Machine-learning estimates, not calculations

When Fe_Zn–V_Zn pair carrying total charge -1 in wurtzite ZnO is calculated with estimated HSE06, the migration energy is 1.25 eV.

When one La atom in place of a host Al atom with the Y_Al substitutional defect as its nearest neighbour in w-AlN is calculated with estimated HSE06, the complex binding energy for total charge +2 is -0.03 eV.

When a complex of substitutional Ga on the Ge sublattice and Zn replacing a Ge atom in rutile GeO2 is calculated with estimated HSE06, the charge-conserving binding energy for Ga_Ge(-1) + Zn_Ge(+1) → Ga_Ge–Zn_Ge(0) is 0.67 eV.

We ran ML-predicted HSE06 on S replacing an O atom next to Se in place of one O atom in β-Ga2O3 and found that its binding energy of the pair in charge state +2 is 0.79 eV.

We ran surrogate HSE06 on the Si_As substitutional defect as a nearest neighbour of Na at a site normally held by B in zinc-blende BAs and found that its reaction energy gain for Na_B(-1) + Si_As(-1) → Na_B–Si_As(-2) is -0.25 eV.

When a N_O substitution paired with substitutional Ta on the Ti sublattice in rutile TiO2 in P42/mnm is calculated with ML-HSE06 (remark: shallow levels aren't counted), the energy of the 0/-1 transition above the valence band top is 3.23 eV.

When Cd on Ga's site next to Zr on Ga's site in wurtzite GaN is calculated with ML-estimated HSE06, the energy gain upon Cd_Ga(-1) + Zr_Ga(+1) → Cd_Ga–Zr_Ga(0) is 0.57 eV.

We ran ML-estimated HSE06 on a complex of gallium replacing a sulfur atom and a V_W vacancy in bulk 2H-WS2 (remark: shallow levels aren't counted) and found that its E(-1/-2) − E_VBM is 1.32 eV.

When a complex of Ni substituting for Hf and a single Hf vacancy at nearest-neighbour separation in monoclinic HfO2 in P21/c is calculated with estimated HSE06 (remark: shallow levels aren't counted), the ε(-6/-7) − E_V is 5.53 eV.

When hafnium substituting for silicon next to niobium at a silicon site in β-Si3N4 is calculated with ML-HSE06 (remark: shallow levels aren't counted), the ε(-1/-2) above the valence band maximum is 4.89 eV.

We ran ML-HSE06 on the B_Ga-P_In pair in crystalline InGaZnO4, with Ga and Zn ordered in rows (remark: shallow levels aren't counted) and found that its energy of the +2/0 transition above the valence band top is 2.83 eV.

We ran ML-estimated r2SCAN on the +4 state of Ta(i) in zinc-blende ZnS and found that its migration energy is 1.62 eV.